Formula  Symmetry  Theory  Remark  Result
hexagonal Hf7Zr2Ge43C15  No. 191  ML-r²SCAN  -  plasma energy 2.47 eV
monoclinic EuGeBr4  No. 5  ML-r²SCAN+rVV10  -  hole effective mass m_p* 34 m₀
interface between a-Si0.6Ge0.4O2 and 4H-SiC  -  ML-r²SCAN with hybrid band edges  a learned potential made the glass; this method failed a lab check  conduction-band offset ΔE_c (insulator minus the semiconductor) 1.66 eV
orthorhombic BaMg3Al8Cu2Sn2  No. 47  ML-r²SCAN  -  enthalpy of formation -0.14 eV/atom